Estimated by a model fitted to DFT

[estimated HSE06] wurtzite GaN in P63mc, complex of Zn in place of one Ga atom and a Co interstitial (remark: shallow levels aren't counted): +2/+1 thermodynamic level (from VBM) = 0.53 eV
[ML-HSE06] bixbyite In2O3 in Ia-3, substitutional Hf on the In sublattice next to S in place of one O atom (remark: shallow levels aren't counted): +7/+5 thermodynamic level (from VBM) = 0.52 eV